Compound; Symmetry; Theory; Absorptive part of the interband relative permittivity at 1.25 eV
YHoBeH7; #107; ML-DFT-r2SCAN; 2.1
CuSiCdF6; #102; ML-DFT-r2SCAN; 0.48
Ca3In13Ga2Ir2; R3m; ML-DFT-r2SCAN; 42
Y4CoAg; #15; ML-DFT-r2SCAN; 26
CaCr2Ga2; #139; ML-DFT-r2SCAN; 18
Y2Pd2Sn3; Cmcm; ML-DFT-r2SCAN; 22
LaZnP2; #62; ML-DFT-r2SCAN; 8
Ge48Pd8RuRh7; Amm2; ML-DFT-r2SCAN; 36
UMg3Ni8; P6222; ML-DFT-r2SCAN; 43
Mg3Sc2PtIn3; #8; ML-DFT-r2SCAN; 34
TiNbPt2; Cmmm; ML-DFT-r2SCAN; 38
CaRhZn11; C2/m; ML-DFT-r2SCAN; 36